Estimates, from a fitted model

# ML-estimated Debye temperature [K]; ML-estimated thermal conductivity κ [W/(m K)]; ML-estimated mean atomic volume [Å³ per atom]; ML-estimated bulk modulus K [GPa]; ML-estimated T_m [K]
MgSi4W | 529, 9.3, 15.15, 142, 1603
EuCrFeAs2 | 246, 2.95, 19.06, 55, 1453
GdSnAu2 | 157, 19.6, 21.2, 97, 1424
Zr3In4Si6 | 386, 28.7, 18.91, 98, 1452
Ce2Ni3Ge5 | 318, 10.0, 17.38, 108, 1427
HoB5Co | 705, 32.5, 9.46, 197, 2376
YMo6S8 | 350, 2.35, 17.98, 101, 1666
Nb0.25Ta0.75 | 252, 52, 18.03, 188, 2961
CuRh2Se2.83Te1.17 (space group Fd-3m) | 189, 2.50, 20.1, 91, 1192
LaBaCoO4 | 360, 2.18, 14.45, 111, 1797
Si12NiPt4 (space group Im-3) | 348, 20.1, 15.30, 166, 1348
LaPt0.36Si1.64 | 341, 8.9, 21.7, 97, 1868
ZnSn3 | 194, 30.3, 25.2, 48.3, 511
YCr2B6 | 926, 28.4, 9.07, 224, 2586
La3Ni1.89Ge6.94Pb0.06 | 317, 14.9, 20.4, 93, 1425
Sb2Se2.93S0.07 | 174, 0.85, 27.0, 29.9, 843
Cd1.11Bi0.89Pd | 176, 23.8, 21.2, 85, 825
Eu2S3 | 264, 1.92, 22.3, 81, 1834
CuNb2FTe10 | 175, 0.88, 28.9, 33.0, 986
PInW2O8 (space group P21/c) | 303, 3.92, 13.90, 63, 1291
BaLi3.13Cd9.87 | 207, 30.1, 22.6, 41.0, 829
AlCoAuMnNi | 296, 21.0, 13.55, 143, 1339
Cu3PS0.35Se3.65 | 265, 1.54, 20.3, 75, 995
Bi2PdCo | 183, 15.5, 20.3, 92, 949
Hg2Sb4PdSe10 | 162, 0.61, 25.9, 35.5, 826
NaCd4 | 182, 52, 23.4, 37.4, 632
HoNbTi | 219, 12.3, 21.7, 80, 1577
Ca2Sn3RuSe10 | 189, 0.84, 26.2, 35.2, 1059
Sn0.3Te0.19Pb0.81Se0.7 (space group Fm-3m) | 172, 0.81, 29.5, 46.3, 1089
Bi6Ge4S17 | 209, 0.88, 24.7, 29.2, 1026
LaIn | 184, 13.2, 31.0, 48.7, 1456
V0.59Ta0.41 | 282, 16.0, 15.62, 184, 2256